Machine-learning estimates, not calculations

compound & symmetry & case & functional & remark & result \\
\hline
HfO2 & Pca21 & Ca on Hf's site next to Sn on Hf's site & estimated HSE06 hybrid DFT & shallow levels aren't counted & (0/2−) thermodynamic transition level below the conduction band edge 4.82 eV \\
alpha-alumina & - & (As$_{\mathrm{O}}$ + C$_{\mathrm{O}}$) complex & ML-estimated HSE06 hybrid DFT & shallow levels aren't counted & (0/1−) thermodynamic transition level below the conduction band edge 3.94 eV \\
beta-Si3N4 & P63/m & S on N's site next to Y on Si's site & ML-estimated HSE06 hybrid DFT & shallow levels aren't counted & (2+/1+) thermodynamic transition level below the conduction band edge 5.77 eV \\
2H-tungsten diselenide & P6$_{3}$/mmc, no. 194 & (Si$_{\mathrm{Se}}$ + Mn$_{\mathrm{i}}$) complex & ML-HSE06 hybrid DFT & shallow levels aren't counted & (1+/0) thermodynamic transition level below the conduction band edge 0.29 eV \\
wurtzite GaN & P63mc & Mo on Ga's site next to W on Ga's site & estimated HSE06 hybrid DFT & shallow levels aren't counted & (5+/4+) thermodynamic transition level below the conduction band edge 2.93 eV \\
wurtzite AlN & P63mc & vacancy of Al next to a vacancy of Al & ML-predicted HSE06 hybrid DFT & shallow levels aren't counted & (4−/5−) thermodynamic transition level below the conduction band edge 1.93 eV \\
tetragonal rutile tin dioxide & - & (Ga$_{\mathrm{Sn}}$ + Li$_{\mathrm{i}}$) complex & estimated HSE06 hybrid DFT & shallow levels aren't counted & (1+/0) thermodynamic transition level below the conduction band edge 2.54 eV \\
tetragonal strontium titanate & - & (W$_{\mathrm{Sr}}$ + H$_{\mathrm{i}}$) complex & ML-estimated HSE06 hybrid DFT & shallow levels aren't counted & (4+/3+) thermodynamic transition level below the conduction band edge 1.25 eV \\
hexagonal La2O3 & P-3m1 & Sr on La's site next to interstitial Fe & ML-HSE06 hybrid DFT & shallow levels aren't counted & (3+/2+) thermodynamic transition level below the conduction band edge 4.3 eV \\
indium phosphide (InP) & - & (N$_{\mathrm{P}}$ + V$_{\mathrm{In}}$) complex & ML-HSE06 hybrid DFT & shallow levels aren't counted & (0/1−) thermodynamic transition level below the conduction band edge 0.96 eV \\
β-gallium oxide & C2/m, no. 12 & (Ba$_{\mathrm{Ga}}$ + Mo$_{\mathrm{Ga}}$) complex & ML-predicted HSE06 hybrid DFT & shallow levels aren't counted & (0/1−) thermodynamic transition level below the conduction band edge 0.58 eV \\
zinc-blende GaAs & F-43m & Cl on As's site next to interstitial Cu & estimated HSE06 hybrid DFT & shallow levels aren't counted & (3+/1+) thermodynamic transition level below the conduction band edge 0.91 eV \\
Si2N2O & Cmc21 & Ag on Si's site next to Cl on N's site & estimated HSE06 hybrid DFT & shallow levels aren't counted & (2+/1+) thermodynamic transition level below the conduction band edge 6.57 eV \\
CuAu-I ordered InGaAs2 & P-4m2 & Ba on In's site next to Cu on Ga's site, an ordered alloy & estimated HSE06 hybrid DFT & shallow levels aren't counted & (0/1−) thermodynamic transition level below the conduction band edge 0.44 eV \\
2H-molybdenum disulfide & P6$_{3}$/mmc, no. 194 & (C$_{\mathrm{S}}$ + Si$_{\mathrm{Mo}}$) complex & ML-predicted HSE06 hybrid DFT & shallow levels aren't counted & (1−/2−) thermodynamic transition level below the conduction band edge 0.49 eV \\
zinc oxide (ZnO) & - & (F$_{\mathrm{i}}$ + Li$_{\mathrm{i}}$) complex & ML-estimated HSE06 hybrid DFT & shallow levels aren't counted & (1+/0) thermodynamic transition level below the conduction band edge 2.38 eV \\
rutile GeO2 & P42/mnm & Te on O's site next to interstitial H & surrogate HSE06 hybrid DFT & shallow levels aren't counted & (3+/1+) thermodynamic transition level below the conduction band edge 2.82 eV \\
h-BN & P63/mmc & N on B's site next to interstitial F & ML-HSE06 hybrid DFT & shallow levels aren't counted & (0/1−) thermodynamic transition level below the conduction band edge 1.67 eV \\
tetragonal zirconium silicate (ZrSiO$_{4}$) & I4$_{1}$/amd, no. 141 & (Ca$_{\mathrm{Si}}$ + C$_{\mathrm{i}}$) complex & surrogate HSE06 hybrid DFT & shallow levels aren't counted & (0/1−) thermodynamic transition level below the conduction band edge 2.7 eV \\
cubic Sc2O3 & Ia-3 & S on O's site next to Zr on Sc's site & estimated HSE06 hybrid DFT & shallow levels aren't counted & (0/1−) thermodynamic transition level below the conduction band edge 0.71 eV \\